ML estimates for real and hypothetical materials (not simulated directly)

When amorphous Hf80Y20 oxynitride with 11% N is calculated with ML-r2SCAN+rVV10 (remark: a learned potential made the glass), the Young's modulus E is 145 GPa.